# Estimates from a network trained on simulations

ML-r2SCAN+rVV10 predicts that double-layer CuTeI (remark: this method failed a lab check) has a work of separation of 0.30 J/m². ML-r2SCAN+rVV10 gives double-layer TiTeSe4 (remark: this method failed a lab check) a work of separation of 0.29 J/m².